Estimates, from a fitted model

ML-estimated volume per atom [Å³]:
KSmMo2O8 15.1
CaHgSb 27
Rb2Na2Dy4Nb2O13 15.0
Li$_{8}$Sb$_{21}$As$_{19}$Pb$_{4}$S$_{68}$ 24
PrCl2Ni3 17.7
Rb3HPdS2O13 16.4
LuAlAs 21
CaF$_{6}$C$_{6}$O$_{4}$ 14.1
Na$_{2}$Sr 45
hexagonal KMg(CO$_{3}$)F (No. 188) 12.6
Sr$_{4}$Li$_{8}$IN$_{5}$ 16.4
CsNdH8As2O8 (I-42m) 12.7
BrFH7Li8OSb 11.9
Bi(Cr$_{3}$S$_{4}$)$_{2}$ 17.4
AsSe$_{2}$O$_{9}$ 14.4
CaGe$_{2}$Sn$_{2}$ 25
Zn$_{20}$Ag$_{7}$ 15.3
Na$_{3}$Fe$_{3}$S$_{13}$ 22
Pr2Au2S 24
K$_{3}$GdGa$_{3}$B$_{12}$IO$_{12}$ 15.7
Mg(B$_{2}$Ru$_{3}$)$_{2}$ 11.2
B2Mo2Ru 11.0
CaYbTeF 23
RbTa$_{3}$(WO$_{6}$)$_{2}$ 13.3